Estimated by a model fitted to DFT

P4/nmm SrTiN2(001) on P21/m ZrS3(001) was studied in estimated r2SCAN+rVV10, where its work of separation per unit area equals 0.61 J/m².

P-3m1 CaCd2P2(10-11) on Ima2 Sr2In2O5(100) was studied in estimated r2SCAN+rVV10, where its work of separation per unit area equals 1.3 J/m².

Within estimated r2SCAN+rVV10, P-6m2 MoP(10-10) on P63mc GaN(10-10) (remark: this method failed a lab check: work of separation) is found to have a work of separation per unit area of 1.85 J/m².

Within estimated r2SCAN+rVV10, a film of BiVO₄(11-1) [C2/c] on Si(111) [Fd-3m] is found to have a work of separation per unit area of 1.57 J/m².

a film of Au(100) [Fm-3m] on Rh(111) [Fm-3m] was studied in estimated r2SCAN+rVV10, where its work of separation per unit area equals 3.18 J/m².

Within estimated r2SCAN+rVV10, a film of PtGe₂(010) [Pnnm] on Li(111) [Im-3m] is found to have a work of separation per unit area of 2.09 J/m².

a film of BaMoO₄(001) [I4₁/a] on Pb₂ZrTiO₆(100) [I4mm] [perovskite (110)] was studied in estimated r2SCAN+rVV10, where its work of separation per unit area equals 0.94 J/m².

Within estimated r2SCAN+rVV10, P21/m ZrTe3(10-1) on P4/mmm MnPd(101) is found to have a work of separation per unit area of 1.83 J/m².

a film of Fe₄N(100) [Pm-3m] on Ti₆O(0001) [P-31c] was studied in estimated r2SCAN+rVV10, where its work of separation per unit area equals 4.73 J/m².

a film of Ca₃PN(110) [Pm-3m] on Ag₂O(110) [Pn-3m] was studied in estimated r2SCAN+rVV10, where its work of separation per unit area equals 2.35 J/m².

P63/mmc Pr(0001) on P213 CoSi(111) was studied in estimated r2SCAN+rVV10, where its work of separation per unit area equals 3.83 J/m².

Cmcm Fe3Al2Si4(021) on Pm-3m ScPt(110) was studied in estimated r2SCAN+rVV10, where its work of separation per unit area equals 2.89 J/m².

a film of CuAu(110) [P4/mmm] on AlAs(111)A [F-43m] was studied in estimated r2SCAN+rVV10 (remark: this method failed a lab check: work of separation), where its work of separation per unit area equals 1.64 J/m².

R-3m RbNdSe2(10-11) on Fm-3m LiF(100) was studied in estimated r2SCAN+rVV10, where its work of separation per unit area equals 0.18 J/m².

Within estimated r2SCAN+rVV10, a film of Pt₂Si(112) [I4/mmm] on RbGeI₃(110) [Pm-3m] (remark: this method failed a lab check: work of separation) is found to have a work of separation per unit area of 0.82 J/m².

Within estimated r2SCAN+rVV10, a film of ThTe(110) [Pm-3m] on Ca₃WO₆(001) [P2₁/c] (remark: this method failed a lab check: work of separation) is found to have a work of separation per unit area of 1.8 J/m².

a film of Pd₄S(100) [P-42₁c] on BaTiO₃(110) [P4mm] was studied in estimated r2SCAN+rVV10 (remark: this method failed a lab check: work of separation), where its work of separation per unit area equals 1.25 J/m².

a film of YbPd(111) [Pm-3m] on Pd₃Sn(111) [Pm-3m] was studied in estimated r2SCAN+rVV10, where its work of separation per unit area equals 2.65 J/m².

Within estimated r2SCAN+rVV10, a film of Pd₂Si(0001) [P-62m] on SnWO₄(010) [Pnna] (remark: this method failed a lab check: work of separation) is found to have a work of separation per unit area of 0.96 J/m².

Within estimated r2SCAN+rVV10, a film of Ta(100) [Im-3m] on YPtSb(100) [F-43m] (remark: this method failed a lab check: work of separation) is found to have a work of separation per unit area of 2.84 J/m².

Within estimated r2SCAN+rVV10, Fm-3m Ir(100) on P4132 Mo3Al2C(100) is found to have a work of separation per unit area of 5.28 J/m².

Cmcm VB(111) on Im-3m Fe(110) was studied in estimated r2SCAN+rVV10, where its work of separation per unit area equals 5.19 J/m².

the Sb(0001)–MoB₂(10−14) interface was studied in estimated r2SCAN+rVV10 (remark: this method has passed no lab check, and failed one on pairs that react), where its interface separation energy equals 1.19 J/m².

Within estimated r2SCAN+rVV10, a film of GeS(100) [Pnma] on SnF₃(100) [Fm-3m] is found to have a work of separation per unit area of 0.19 J/m².

Within estimated r2SCAN+rVV10, a film of Sc₂Se₃(001) [Fddd] on Cd₂GeAs₄(001) [Pnma] is found to have a work of separation per unit area of 0.49 J/m².

the Pd(111)–VSi₂(0001) interface was studied in estimated r2SCAN+rVV10 (remark: this method has passed no lab check, and failed one on pairs that react), where its interface separation energy equals 4.43 J/m².

Within estimated r2SCAN+rVV10, a film of Co₂B(101) [I4/mcm] on V₅Si₃(100) [I4/mcm] is found to have a work of separation per unit area of 4.94 J/m².

a film of Mo₃B₂(100) [P4/mbm] on PrCuS₂(001) [P2₁/c] was studied in estimated r2SCAN+rVV10 (remark: this method failed a lab check: work of separation), where its work of separation per unit area equals 2.33 J/m².

Within estimated r2SCAN+rVV10, Pb(111) on BeO(11−20) (wurtzite structure) (remark: this method failed a lab check: a work of adhesion's change between two substrates) is found to have an interface separation energy of 0.37 J/m².

Within estimated r2SCAN+rVV10, a film of Pd₄S(100) [P-42₁c] on CaGa₂As₂(10-14) [R-3m] (remark: this method failed a lab check: work of separation) is found to have a work of separation per unit area of 2.12 J/m².

a film of TmAu(100) [Pm-3m] on Ta(100) [Im-3m] was studied in estimated r2SCAN+rVV10, where its work of separation per unit area equals 3.5 J/m².

a film of Ti₂GaN(0001) [P6₃/mmc] on ScPt₃(100) [Pm-3m] was studied in estimated r2SCAN+rVV10, where its work of separation per unit area equals 5.69 J/m².